Mo6O (31-40) (P63/m, hexagonal) by ML-r²SCAN → surface energy 2.60 J/m2
Ca2Os12Zn7 (P-3), (10-10) surface by ML-r²SCAN → surface energy 1.61 J/m2